Estimates for ideal, clean interfaces

* Fm-3m MgS(100) on Pnma Sr2Sn(100): ML-predicted r²SCAN+rVV10 work of separation 0.57 J/m²
* hexagonal Ru(0001) grown on orthorhombic Si2N2O(110): ML-predicted r²SCAN+rVV10 (remark: this method failed a lab check: work of separation) work of separation 2.38 J/m²
* B2 PrHg(110) grown on cubic MgAu(100): ML-predicted r²SCAN+rVV10 work of separation 2.07 J/m²
* orthorhombic Ni3B(011) grown on C49 ZrSi2(010): ML-predicted r²SCAN+rVV10 work of separation 4.5 J/m²
* tetragonal CuInS2(110) grown on monoclinic ZrSe3(001): ML-predicted r²SCAN+rVV10 work of separation 0.43 J/m²
* cubic ScPt3(111) grown on layered LiNbO2(0001): ML-predicted r²SCAN+rVV10 (remark: this method failed a lab check: work of separation) work of separation 1.54 J/m²
* P42/mnm TaO2(100) on P4/nmm InBi(001): ML-predicted r²SCAN+rVV10 work of separation 0.68 J/m²
* rhombohedral MoS2(0001) grown on orthorhombic BaAu2P4(001): ML-predicted r²SCAN+rVV10 work of separation 0.32 J/m²
* tetragonal AlInP2(112) [zincblende (110)] grown on cubic Tl2PtCl6(110): ML-predicted r²SCAN+rVV10 work of separation 0.43 J/m²
* Pm-3m HoTl(111) on F-43m CdTe(111)B: ML-predicted r²SCAN+rVV10 (remark: this method failed a lab check: work of separation) work of separation 1.58 J/m²
* P42/mnm TaO2(100) on Cmc21 Ca3Ti2O7(110): ML-predicted r²SCAN+rVV10 (remark: this method failed a lab check: work of separation) work of separation 1.16 J/m²
* Pm-3m HoTl(111) on Im-3m Nb(111): ML-predicted r²SCAN+rVV10 work of separation 2.99 J/m²
* P6222 NbSi2(10-10) on Pmc21 ScAlN2(010) [wurtzite (10-10)]: ML-predicted r²SCAN+rVV10 (remark: this method failed a lab check: work of separation) work of separation 3 J/m²
* face-centered cubic Pd(110) grown on trigonal GaPO4(10-12): ML-predicted r²SCAN+rVV10 (remark: this method failed a lab check: work of separation) work of separation 1.55 J/m²
* tetragonal TaP(001) grown on cubic Ti2C(111): ML-predicted r²SCAN+rVV10 work of separation 4.87 J/m²
* Aem2 Ta3S2(010) on Fd-3m ZrW2(100): ML-predicted r²SCAN+rVV10 work of separation 2.25 J/m²
* hexagonal YB2(11-20) grown on hexagonal NiSb(0001): ML-predicted r²SCAN+rVV10 work of separation 3.43 J/m²
* CsCl-type YAg(110) grown on hexagonal Ti(10-10): ML-predicted r²SCAN+rVV10 work of separation 2.88 J/m²
* Fm-3m NbN(100) on P63/mmc Co(10-10): ML-predicted r²SCAN+rVV10 work of separation 2.64 J/m²
* hexagonal MoN(10-10) grown on NaCl-type PaN(100): ML-predicted r²SCAN+rVV10 work of separation 3.52 J/m²
* P63/mmc Cd(10-10) on Fddd TiSi2(111): ML-predicted r²SCAN+rVV10 work of separation 1.29 J/m²
* tetragonal TaO2(110) grown on trigonal Ge2As2Te5(0001): ML-predicted r²SCAN+rVV10 (remark: this method failed a lab check: work of separation) work of separation 0.71 J/m²
* cubic LaS(100) grown on hexagonal Al5C3N(0001): ML-predicted r²SCAN+rVV10 (remark: this method failed a lab check: work of separation) work of separation 0.83 J/m²
* CsCl-type TiTc(100) grown on D0a Cu3Al(100): ML-predicted r²SCAN+rVV10 work of separation 3.56 J/m²